{"compound": "hafnium aluminum oxynitride glass (Hf0.68Al0.32O1.205N0.423)", "method": "ML-r2SCAN+rVV10", "remark": "a learned potential made the glass", "density ρ [g/cm^3]": 8.15}
{"compound": "Ga3Hf electrode on HfO2, interfacial oxygen 2 nm⁻²", "method": "ML-r2SCAN meta-GGA", "remark": "a learned potential made the glass; this method failed a lab check", "Φ_m,eff [eV]": 4.02}
{"compound": "Cs4K2Ti2O7", "space_group": "P21/c", "system": "temperature: 300", "method": "ML-r2SCAN meta-GGA", "κ_L (avg., isotopically pure, 300 K, r2SCAN-BTE) [W/m-K]": 0.60}
{"compound": "(0 1 1) intermetallic V3Nb2Ru surface", "space_group": "Imma", "method": "ML-r2SCAN meta-GGA", "surface formation energy [J/m^2]": 2.93}
{"compound": "intermetallic Y8Al7", "space_group": "P2_13", "system": "neutral V_Al, in the aluminum-rich limit", "method": "ML-r2SCAN meta-GGA", "defect formation enthalpy ΔH_f [eV]": 1.80}
{"compound": "LiAc2TaS6", "space_group": "R-3", "system": "at 300 K", "method": "ML-r2SCAN meta-GGA", "lattice thermal conductivity without isotope scattering [W/m-K]": 1.03}
{"compound": "intermetallic TiZnFe4", "space_group": "F-43m", "method": "ML-r2SCAN meta-GGA", "Drude plasma frequency [eV]": 3.78}
{"compound": "Sr4AsNTe", "space_group": "C2", "system": "at 300 K", "method": "ML-r2SCAN+rVV10", "lattice thermal conductivity without isotope scattering [W/m-K]": 1.24}
{"compound": "Ir3Te8", "space_group": "R-3", "system": "(0001) surface", "method": "ML-r2SCAN+rVV10", "surface formation energy [J/m^2]": 0.80}
{"compound": "SrLa7Sn14Sb8", "space_group": "P-1", "method": "ML-HSE06 hybrid DFT", "predicted band gap E_g [eV]": 0.00}
{"compound": "intermetallic V2IrAl", "space_group": "P4/nmm", "method": "ML-r2SCAN meta-GGA", "bulk modulus B [GPa]": 197}
{"compound": "SrCu2N2 (strontium copper nitride)", "space_group": "P4/nmm", "method": "ML-r2SCAN meta-GGA", "predicted band gap E_g [eV]": 0.00}
{"compound": "TaMoCo6", "space_group": "P-6m2", "system": "(0001) surface", "method": "ML-r2SCAN meta-GGA", "hydrogen adsorption energy calculated with the r²SCAN functional [eV]": -0.91}
{"compound": "Ti3W(PO4)6", "space_group": "R3", "method": "ML-r2SCAN+U", "predicted band gap E_g [eV]": 2.99}
{"compound": "HoRh2B2 (holmium rhodium boride)", "space_group": "I4/mmm", "method": "ML-r2SCAN meta-GGA", "ħω_p (r²SCAN) [eV]": 5.02}
{"compound": "NbMnB", "space_group": "Pmma", "system": "(301) surface", "method": "ML-r2SCAN meta-GGA", "surface formation energy [J/m^2]": 3.21}
{"compound": "(2 1 1) Si3Ta3Os8Sn2 surface", "space_group": "Pm-3m", "method": "ML-r2SCAN+rVV10", "E_vac − E_F [eV]": 4.59}
{"compound": "(0 0 1) intermetallic Ta3Cu2 surface", "space_group": "I4/mmm", "method": "ML-r2SCAN+rVV10", "E_vac − E_F [eV]": 4.72}
{"compound": "Cu(111) on SrHfO3(001) (orthorhombic perovskite structure)", "method": "ML-r2SCAN+rVV10 with HSE06 band edges", "n-SBH [eV]": 2.14}
{"compound": "In2GaSe", "space_group": "P4/mmm", "method": "ML-r2SCAN meta-GGA", "Drude plasma frequency [eV]": 6.45}
{"compound": "cubic ThGe(100)/tetragonal PbTiO3(210) junction", "method": "ML-r2SCAN+rVV10", "remark": "this method failed a lab check", "ideal work of separation [J/m^2]": 1.82}
{"compound": "Te0.44In0.43Se0.13 glass", "method": "ML-r2SCAN meta-GGA", "remark": "a learned potential made the glass", "ε(0)": 19.7}
{"compound": "amorphous Nb2Ti2O9 on GaN", "method": "ML-r2SCAN with hybrid band edges", "remark": "a learned potential made the glass; this method failed a lab check", "CBO (Nb2Ti2O9 relative to GaN) [eV]": 0.71}
{"compound": "YGaS3 (yttrium gallium sulfide)", "space_group": "Cmc2_1", "method": "ML-HSE06 hybrid DFT", "predicted band gap E_g [eV]": 3.02}
{"compound": "amorphous Si90Sr10 oxynitride with 42% N", "method": "ML-r2SCAN meta-GGA", "remark": "a learned potential made the glass", "ε(0)": 6.91}
{"compound": "(0 4 1) U4CI2 surface", "space_group": "Pbam", "method": "ML-r2SCAN meta-GGA", "surface formation energy [J/m^2]": 0.59}
{"compound": "intermetallic Ti4Mo3Ir", "space_group": "Pmmm", "method": "ML-r2SCAN meta-GGA", "formation enthalpy [eV per atom]": -0.33}
{"compound": "P4/nmm PrOCl(001) on R-3m CuAlO2(01-12)", "method": "ML-r2SCAN+rVV10", "remark": "this method failed a lab check", "ideal work of separation [J/m^2]": 0.43}
{"compound": "Au(001) on CaF2(111) (fluorite structure)", "method": "ML-r2SCAN+rVV10 with HSE06 band edges", "n-SBH [eV]": 4.62}
{"compound": "amorphous Si44Al43Nb13 oxynitride with 29% N", "method": "ML-r2SCAN+rVV10", "remark": "a learned potential made the glass", "density ρ [g/cm^3]": 3.26}
{"compound": "LuNiO2", "space_group": "P63/mcm", "system": "O vacancy", "method": "ML-r2SCAN with HSE06 band edges", "remark": "further charges may be stable", "trap level E_t − E_v (1+/0) [eV]": 0.95}
{"compound": "LuNbO4 (lutetium niobium oxide)", "space_group": "C2/c", "system": "Br_O", "method": "ML-HSE06 hybrid DFT", "remark": "further charges may be stable", "trap level E_t − E_v (1+/0) [eV]": 3.82}